Estimates for ideal, clean interfaces

surrogate r2SCAN+rVV10 gives CaF2 (110) deposited on cubic C (100) a work of separation of 0.61 J/m². surrogate r2SCAN+rVV10 predicts that NiSi (001) deposited on Hf3Te2 (001) has a work of separation of 0.67 J/m². surrogate r2SCAN+rVV10 gives Hf3Si2 (100) deposited on CuInS2 (101) (remark: this method failed a lab check: work of separation) a work of separation of 2.68 J/m². surrogate r2SCAN+rVV10 predicts that Nb2Se (001) deposited on Pt (111) has a work of separation of 2.43 J/m². surrogate r2SCAN+rVV10 predicts that Im-3m Mo(111) on P6/mmm AlB2(0001) has a work of separation of 4.25 J/m². surrogate r2SCAN+rVV10 gives LaCuO3 (01-12) deposited on NbAs (001) a work of separation of 6.67 J/m². surrogate r2SCAN+rVV10 predicts that Im-3m Mo(111) on Pnma CaTiO3(010) (remark: this method failed a lab check: work of separation) has a work of separation of 2.41 J/m². surrogate r2SCAN+rVV10 gives P42/mnm TiO2(110) on Pm-3m SrZrO3(110) a work of separation of 1.1 J/m². surrogate r2SCAN+rVV10 gives TbMg (100) deposited on Hf3Ge (100) a work of separation of 2.96 J/m². surrogate r2SCAN+rVV10 predicts that LaMg (110) deposited on V2AlC (0001) has a work of separation of 2.86 J/m². surrogate r2SCAN+rVV10 predicts that Cu (100) deposited on RuGe (100) (remark: this method failed a lab check: work of separation) has a work of separation of 3.13 J/m². surrogate r2SCAN+rVV10 gives Pm-3m YAg(100) on P63mc AlN(10-10) (remark: this method failed a lab check: work of separation) a work of separation of 2.24 J/m². surrogate r2SCAN+rVV10 predicts that RuAl (110) deposited on ZnRh2O4 (110) (remark: this method failed a lab check: work of separation) has a work of separation of 3.21 J/m². surrogate r2SCAN+rVV10 gives Bi (0001) deposited on GaSb (111)A (remark: this method failed a lab check: work of separation) a work of separation of 0.5 J/m². surrogate r2SCAN+rVV10 gives rhombohedral InSe (0001) deposited on SnSe (100) [Pnma] a work of separation of 0.27 J/m². surrogate r2SCAN+rVV10 gives BaSrTi2O6 (100) [perovskite (110)] deposited on LaTaO4 (100) a work of separation of 1.31 J/m². surrogate r2SCAN+rVV10 predicts that MgPd (111) deposited on YPd3 (111) has a work of separation of 2.72 J/m². surrogate r2SCAN+rVV10 predicts that Ta2N (11-2-1) deposited on PrHg (111) has a work of separation of 2.5 J/m². surrogate r2SCAN+rVV10 predicts that CdTe (110) deposited on Ga3PO7 (11-20) has a work of separation of 1.06 J/m². surrogate r2SCAN+rVV10 predicts that Pt3Ge2 (100) deposited on MgTe (10-10) (remark: this method failed a lab check: work of separation) has a work of separation of 1.31 J/m². surrogate r2SCAN+rVV10 predicts that Sr (0001) deposited on V8N (110) has a work of separation of 1.82 J/m². surrogate r2SCAN+rVV10 predicts that Ti2AlN (10-10) deposited on tetragonal GeO2 (100) (remark: this method failed a lab check: work of separation) has a work of separation of 2.34 J/m². surrogate r2SCAN+rVV10 gives Ga2Te5 (100) deposited on ThO2 (111) a work of separation of 0.42 J/m². surrogate r2SCAN+rVV10 gives Fm-3m Ca(100) on Pm-3m SrHg(111) a work of separation of 1.24 J/m².